ML-r2SCAN+rVV10 predicts that monolayer Sb2Te3 on Os(0001) has a work of separation without relaxation of 2.0 J/m^2.

ML-r2SCAN gives Al1 Cu2 Ni2 Pt1 Zn2 in No. 11 a shear modulus of elasticity of 55 GPa.

ML-r2SCAN gives O12 Si3 Te1 W1 in No. 2 a shear modulus of elasticity of 53 GPa.

ML-r2SCAN predicts that a Ti/4H-SiC(000-1) Schottky contact has a specific interfacial energy of -1.5 J/m^2.